# Values estimated by a neural network for known or invented materials

Formula  Symmetry  Case  Method  Remark  Result
PbH2CP2O6  C2/m  -  ML-r2SCAN+U  -  shear elastic modulus 23.8 GPa
V3Ir/β-Ga2O3(100) Schottky junction  -  -  ML-r2SCAN  -  specific interface energy γi 0.27 J/m^2
TbScFeNiSb4  I41/a  -  ML-r2SCAN  -  B0 78 GPa
MgAl6Ag2TeS10  P-1  -  ML-r2SCAN  -  effective mass of a hole (m*h) 2.80 m0
HfRu(100)/Ag2BaSnSe4(001) interface  -  -  ML-r2SCAN+rVV10  this method failed a lab check  work of separation 2.55 J/m^2
Ti3RhSi3  C2/m  Rh and Si on each other's sites, charge: 0  ML-r2SCAN  -  energy required to interchange two atoms on nearby lattice sites 1.59 eV
tin(IV) selenate (Sn(SeO4)2)  C2/m  -  ML-r2SCAN+rVV10  -  effective mass of a hole (m*h) 5.8 m0
C9H11ClN4  P-1  -  ML-r2SCAN+rVV10  -  B0 12.6 GPa
Y6FePd2  Pnnm  -  ML-r2SCAN  -  B0 53 GPa
amorphous Sr73Ta23La4 oxynitride with 17% N  -  -  ML-r2SCAN  a learned potential made the glass  low-frequency dielectric constant 14.5
Nb-ended NbB2(0001) (aluminium diboride structure) covered by Ca(111)  -  -  ML-r2SCAN+rVV10  this method failed a lab check  work of separation 2.32 J/m^2
MgGeSb2  Pna21  V_Sb  ML-r2SCAN with HSE06 band edges  further charges may be stable  (0/−) thermodynamic transition level above the valence band edge 0.28 eV
CrV2S4  C2/m  neutral v_V, V-rich conditions  ML-r2SCAN  -  defect formation enthalpy ΔHf 3.14 eV
Nb6FeCu (001)  I4/mmm  -  ML-RPBE  -  O adsorption energy (RPBE) -1.96 eV
a-Te-Se-Ga-Si (16 at.% Se, 15 at.% Ga and 8 at.% Si, balance Te)  -  -  ML-HSE06  a learned potential made the glass  predicted energy gap excluding band tails 1.45 eV
film of crystalline NbSnN2 on amorphous ZrO2, interfacial oxygen 2 nm⁻²  -  -  ML-r2SCAN  a learned potential made the glass; this method failed a lab check  Φm,eff 4.16 eV
CuCl(110) on a NdPO4(001) substrate  -  -  ML-r2SCAN+rVV10 with HSE06 band edges  4f levels left out  hole barrier from CuCl into NdPO4 3.15 eV
rhodium (Rh)  -  dilute Si solute  ML-r2SCAN  -  solution energy relative to the elemental solute -1.57 eV
film of SrZr on amorphous Al2O3, interfacial oxygen 7 nm⁻²  -  -  ML-r2SCAN  a learned potential made the glass  unrelaxed work of separation 2.40 J/m^2
bilayer CoSe  -  -  ML-r2SCAN+rVV10  this method failed a lab check  work of separation 0.380 J/m^2
Hg in Pd at 600 K  -  -  ML-r2SCAN  -  Gibbs free energy of grain boundary segregation -0.23 eV
amorphous zirconium niobium oxide (Nb/(Zr+Nb) = 0.25)  -  -  ML-r2SCAN with HSE06's shift  a learned potential made the glass; this method failed a lab check  predicted Tauc band gap 4.42 eV
BaZrO3/KTaO3 grown on LaScO3(001)  -  -  an ML model of a dielectric-dependent hybrid+SOC  this method failed a lab check  hole barrier from BaZrO3 into KTaO3 -0.28 eV
amorphous silicon lead oxide (Si0.93Pb0.07O1.93)  -  -  ML-r2SCAN+rVV10  a learned potential made the glass  formation energy E_f -2.90 eV atom⁻¹
I41/amd TbPO4(100) on Fm-3m Li2Se(111)  -  -  ML-r2SCAN+rVV10 with HSE06 band edges  4f levels left out  hole barrier from TbPO4 into Li2Se -3.34 eV
Bi2MnO4  Imm2  -  ML-r2SCAN+U  -  effective mass of a hole (m*h) 3.9 m0
amorphous Pd84Li16  -  -  ML-r2SCAN  a learned potential made the glass  dens. 8.65 g/cm3
YZn/Ga2AsP(001) Schottky junction  -  -  ML-r2SCAN with HSE06 band edges  this method failed a lab check  barrier height ΦBn 0.71 eV
BaSm2Sc2O7  P42/mnm  T/K = 300  ML-r2SCAN  -  kL (no isotope scattering) 3.7 W/(m·K)
PdBi2/1L-ZrS3 contact  -  -  ML-r2SCAN+rVV10  -  unrelaxed work of separation W_sep 0.36 J/m^2
Zr2Ni(211)/LuS(100) interface  -  -  ML-r2SCAN+rVV10  this method failed a lab check  work of separation 2.14 J/m^2
Rh(111)/1L-WSi2N4 contact  -  -  ML-r2SCAN+rVV10 with HSE06 band edges  this method failed a lab check  barrier height ΦBn 1.37 eV